Estimates for ideal, clean interfaces

We ran ML-predicted r²SCAN+rVV10 on P21212 Pd7Se4(100) on Pca21 ZrO2(100) (remark: this method failed a lab check: work of separation) and found that its work of separation is 1.1 J/m².

When the Au(111)–Al2SiO5(101) interface is calculated with ML-predicted r²SCAN+rVV10 (remark: this method failed a lab check: a work of adhesion's change between two substrates), the work of separation is 0.45 J/m².

We ran ML-predicted r²SCAN+rVV10 on Pm-3m SrHg(100) on I4/mcm CuAl2(101) and found that its work of separation is 1.81 J/m².

When Fm-3m Co2MnGa(110) on I-43d Sc4C3(110) is calculated with ML-predicted r²SCAN+rVV10 (remark: this method failed a lab check: work of separation), the work of separation is 2.94 J/m².

We ran ML-predicted r²SCAN+rVV10 on cubic Cu(111) grown on orthorhombic Ca3VN3(001) (remark: this method failed a lab check: work of separation) and found that its work of separation is 1.89 J/m².

When cubic Cr(110) grown on cubic CuI(110) is calculated with ML-predicted r²SCAN+rVV10 (remark: this method failed a lab check: work of separation), the work of separation is 1.6 J/m².

We ran ML-predicted r²SCAN+rVV10 on trigonal Ta2N(0001) grown on hexagonal Ti3AlC2(0001) and found that its work of separation is 6.08 J/m².

When R3m NiS(11-20) on P-3m1 La2O3(01-11) is calculated with ML-predicted r²SCAN+rVV10 (remark: this method failed a lab check: work of separation), the work of separation is 0.89 J/m².

When tetragonal TaO2(110) grown on cubic CaF2(110) is calculated with ML-predicted r²SCAN+rVV10 (remark: this method failed a lab check: work of separation), the work of separation is 1.31 J/m².

We ran ML-predicted r²SCAN+rVV10 on hexagonal AlB2(0001) grown on tetragonal ZnGa2S4(100) (remark: this method failed a lab check: work of separation) and found that its work of separation is 0.86 J/m².

When orthorhombic CsCuO(110) grown on cubic CaF2(111) is calculated with ML-predicted r²SCAN+rVV10, the work of separation is 0.2 J/m².

We ran ML-predicted r²SCAN+rVV10 on orthorhombic TaIrTe4(001) grown on orthorhombic Ag3AsS4(010) (remark: this method failed a lab check: work of separation) and found that its work of separation is 0.4 J/m².